Surrogate-model predictions for real and hypothetical materials:

When Ga₄Ti₇O₂₀(112̄) surface (C2/m, No. 12) is calculated with ML-r2SCAN, the energy of occupied surface states above the valence band maximum is 0.31 eV. We ran ML-r2SCAN on ordered Ba₀.₅Sr₀.₅Nb₂S₆(201̄) surface (C2/m, No. 12) and found that its energy of occupied surface states above the valence band maximum is 0.23 eV. We ran ML-r²SCAN+rVV10 on Y₂O₃(100) surface (Fddd, No. 70) and found that its energy of occupied surface states above the valence band maximum is 0.49 eV. We ran ML-r2SCAN on BaAl₄O₇(120) surface (Pmn2₁, No. 31) and found that its energy of occupied surface states above the valence band maximum is 1.7 eV. When the (110) surface of Cd3Ta2O8 (C2/c) is calculated with ML-r2SCAN, the energy of occupied surface states above the valence band maximum is 0.19 eV. When the (210) surface of HfOSe (P213) is calculated with ML-r2SCAN, the energy of occupied surface states above the valence band maximum is 0.36 eV. When the (11-1) surface of TeSi2O6 (C2/c) is calculated with ML-r²SCAN+U, the energy of occupied surface states above the valence band maximum is 0.33 eV. We ran ML-r2SCAN on BaCa₂(O₂)₃(011) surface (P1̄, No. 2) and found that its energy of occupied surface states above the valence band maximum is 0.20 eV. When Gd₂WO₆(011) surface (P2₁2₁2₁, No. 19) is calculated with ML-r2SCAN, the energy of occupied surface states above the valence band maximum is 0.55 eV. We ran ML-r2SCAN on the (010) surface of SrLuGe2RhO8 (Imm2) and found that its energy of occupied surface states above the valence band maximum is 0.46 eV. When the (010) surface of C17H20O (Cc) is calculated with ML-r2SCAN, the energy of occupied surface states above the valence band maximum is 0.20 eV. When CsTbP₄O₁₂(100) surface (P2₁, No. 4) is calculated with ML-r2SCAN, the energy of occupied surface states above the valence band maximum is 0.9 eV. When Bi₃InS₆(010) surface (Cmc2₁, No. 36) is calculated with ML-r²SCAN+rVV10, the energy of occupied surface states above the valence band maximum is 0.20 eV. We ran ML-r2SCAN on ScIn(BO₃)₂(101̄7) surface (R3̄, No. 148) and found that its energy of occupied surface states above the valence band maximum is 0.7 eV. When ordered Sr₀.₅Ca₀.₅PbF₆(112) surface (P422, No. 89) is calculated with ML-r2SCAN, the energy of occupied surface states above the valence band maximum is 0.7 eV. When Co₃Fe₄(PO₄)₆(212̄) surface (P1̄, No. 2) is calculated with ML-r²SCAN+U, the energy of occupied surface states above the valence band maximum is 0.25 eV. When EuTe₃(201) surface (P4̄2₁m, No. 113) is calculated with ML-r²SCAN+rVV10, the energy of occupied surface states above the valence band maximum is 0.15 eV. When Ti₂O₃(103) surface (Immm, No. 71) is calculated with ML-r²SCAN+U, the energy of occupied surface states above the valence band maximum is 0.16 eV. When ordered BaTe₀.₂Se₀.₈(001) surface (I4̄m2, No. 119) is calculated with ML-r²SCAN+rVV10, the energy of occupied surface states above the valence band maximum is 0.29 eV. When the (112) surface of Li2FeF4 (I41/amd) is calculated with ML-r²SCAN+U, the energy of occupied surface states above the valence band maximum is 0.26 eV. We ran ML-r²SCAN+U on Ba₂CrMnO₆(101̄) surface (P2₁/c, No. 14) and found that its energy of occupied surface states above the valence band maximum is 0.23 eV. We ran ML-r²SCAN+U on Ni₃Fe₄(TaO₄)₆(010) surface (P1̄, No. 2) and found that its energy of occupied surface states above the valence band maximum is 0.27 eV. We ran ML-r²SCAN+U on the (301) surface of Bi2Fe2Ga2S9 (Pnn2) and found that its energy of occupied surface states above the valence band maximum is 0.25 eV. We ran ML-r2SCAN on SrHf₄(PO₄)₆(011̄2) surface (R3̄, No. 148) and found that its energy of occupied surface states above the valence band maximum is 0.9 eV. We ran ML-r2SCAN on ordered Sr₀.₅Ca₀.₅TiO₃(110) surface (P1, No. 1) and found that its energy of occupied surface states above the valence band maximum is 0.19 eV. We ran ML-r2SCAN on Y₃ONS₂(010) surface (C2/m, No. 12) and found that its energy of occupied surface states above the valence band maximum is 0.46 eV. We ran ML-r2SCAN on K₆(O₂)Br₄(011̄2) surface (R3̄c, No. 167) and found that its energy of occupied surface states above the valence band maximum is 0.22 eV. We ran ML-r2SCAN on Sr₂Mg₂N₃(010) surface (C2/m, No. 12) and found that its energy of occupied surface states above the valence band maximum is 0.17 eV. When Gd₃AlO₆(110) surface (Cmc2₁, No. 36) is calculated with ML-r2SCAN, the energy of occupied surface states above the valence band maximum is 0.21 eV. When ScAgO₂(213̄0) surface (P6₃/mmc, No. 194) is calculated with ML-r2SCAN, the energy of occupied surface states above the valence band maximum is 0.20 eV. We ran ML-r²SCAN+rVV10 on BaGe₂F₁₀(201̄) surface (C2/c, No. 15) and found that its energy of occupied surface states above the valence band maximum is 0.34 eV. We ran ML-r²SCAN+rVV10 on the (132) surface of Ba2TmAlSe5 (Cmc21) and found that its energy of occupied surface states above the valence band maximum is 0.44 eV.